# Learned estimates of DFT results for materials that may not exist

1. Be15MoN16 (Cm), (001) slab: ML-DFT-r2SCAN surface formation energy 1.3 J m-2
2. Ba2Mg2Co2CuAs2 (I4/mmm), (100) slab: ML-DFT-r2SCAN work function 3.1 eV
3. P21/m ZrSe3(001) on I-42d CuGaTe2(110): ML-r²SCAN+rVV10 with HSE06 band edges valence band offset of ZrSe3 with respect to CuGaTe2 -0.7 eV
4. NaYAl2As2O10 (C2): ML-DFT-r2SCAN Tr(κ_L)/3 of the isotopically pure material at 300 K (BTE, r2SCAN functional) 3.1 W m⁻¹ K⁻¹
5. crystalline Ag3Ni/ZrO2 gate stack: ML-DFT-r2SCAN (remark: a learned potential made the glass) work of separation with slabs frozen at the interface geometry 0.8 J m-2
6. TiCrC2 (Amm2), (010) slab: an ML model of the study of adsorption in HSE06+D4 (starting from r²SCAN's structures) H* adsorption energy ΔE_ads (hybrid DFT, HSE06+D4) -0.6 eV
7. C6H8N2O3 (P-1), (010) surface, from the bulk band edges: ML-DFT-r2SCAN ionisation energy 5.7 eV
8. VTi2Ge (Cmcm): ML-DFT-r2SCAN G 70 GPa
9. LaGaO3/Sr0.5Ca0.5Zr0.75Ti0.25O3 interface grown on PbSnO3(001): an ML model of a dielectric-dependent hybrid+SOC (remark: this method failed a lab check) valence band offset of LaGaO3 with respect to Sr0.5Ca0.5Zr0.75Ti0.25O3 0.3 eV
10. YScSn6Ir2 (P2/c), neutral Ir vacancy defect (VIr), Ir-rich chemical potentials: ML-DFT-r2SCAN E_f 1.9 eV
11. Ge covered by Si0.7Ta0.3O2.15: ML-r²SCAN with hybrid band edges (remark: a learned potential made the glass; this method failed a lab check) conduction band discontinuity (barrier for electrons) 2.8 eV
12. non-crystalline SiO2–MgO (96 mol% SiO2, 4 mol% MgO): ML-DFT-HSE06 (remark: a learned potential made the glass) predicted band gap including tail states 6.1 eV
13. In0.125Ga0.875As0.1875Sb0.8125/InP0.8125As0.1875 interface grown on ZnTe(001): ML-HSE06+SOC (remark: this method failed a lab check) valence band offset of In0.125Ga0.875As0.1875Sb0.8125 with respect to InAs0.1875P0.8125 0.8 eV
14. HfTe3(001) (P2_1/m)/HfO2(001) (P4_2/nmc): ML-r²SCAN+rVV10 with HSE06 band edges (remark: this method failed a lab check) φ_Bn 2.7 eV
15. ordered CdSe0.25S0.75 (Pmn2_1), F in an interstitial position (F_i): an ML model of the study of a defect (r²SCAN, against HSE06's band edges) (remark: further charges may be stable) E_f(defect) at E_F = (E_V + E_C)/2 for the most favorable chemical potentials 1.0 eV
16. Lu4GaGe3 (Pmm2): ML-DFT-r2SCAN formation enthalpy -0.9 eV atom⁻¹
17. Hf3SnO8 (P2), N substitutional on O (NO): ML-r²SCAN with HSE06 band edges (remark: further charges may be stable) acceptor ionization energy (-1/0) 2.5 eV
18. ZnTe0.0625S0.9375/Ga0.25Al0.75As interface grown on Al0.9375Ga0.0625As(110): ML-HSE06+SOC (remark: this method failed a lab check) conduction band offset of Al0.75Ga0.25As with respect to ZnS0.9375Te0.0625 0.4 eV
19. Zr(PO4)F (C2/c): ML-DFT-HSE06 ε_inf 2.8
20. Ga2BiP (I-42d), (101) surface: ML-DFT-r2SCAN surface formation energy 0.7 J m-2
21. (C6H8N4)Cl2 (C2/m): ML-r²SCAN+rVV10 hole effective mass m_p* 4 m_0
22. Ba3HfZr2MnV2O15 (P-3m1): ML-r²SCAN+U bulk modulus 139 GPa
23. VWMo3 (Cmcm): ML-DFT-r2SCAN electron-phonon resistivity at 300 K 5 μΩ·cm
24. ZnGa2Se4 (I-4): ML-DFT-r2SCAN predicted energy band gap 2.0 eV